# Properties predicted by machine learning for known or invented materials

Calculations on a-Te-Hf-B-O (cation ratio Te:Hf:B = 56:34:10) with ML-r2SCAN meta-GGA (remark: a learned potential made the glass) yield an ε(0) of 16.
With ML-r2SCAN+rVV10, we obtain for amorphous Al52Si38Zr10 oxynitride with 18% N (remark: a learned potential made the glass) a formation energy of -2.8 eV/atom.
With ML-r2SCAN+rVV10, we obtain for the (112) surface of LiPa3O8 [I4/mmm] a surface energy of 1.1 J/m^2.
Calculations on the Zn₀.₂₅Mg₀.₇₅S₀.₅₆₂₅Se₀.₄₃₇₅/Ge₀.₀₆₂₅Si₀.₉₃₇₅ heterojunction, (001) orientation, at the in-plane lattice constant of Si₀.₃₇₅Ge₀.₆₂₅ with ML-HSE06 with spin–orbit coupling (remark: this method failed a lab check) yield a valence-band offset (first layer minus the second layer) of -1.7 eV.
With ML-r2SCAN meta-GGA, we obtain for intermetallic Pd₅ScRh₆ [Cmmm] a shear modulus of 86 GPa.
Calculations on B6 Ba3 F2 S11 [C2/c] with ML-r2SCAN meta-GGA yield a static relative permittivity of 8.
With ML-r2SCAN+rVV10, we obtain for a-B₂₅.₇Si₁₄.₄O₄₄.₉N₁₅ (remark: a learned potential made the glass) a density ρ of 2.1 g/cm³.
Calculations on Hf6 O14 [P1̄] with ML-r2SCAN+rVV10 yield a shear modulus of 80 GPa.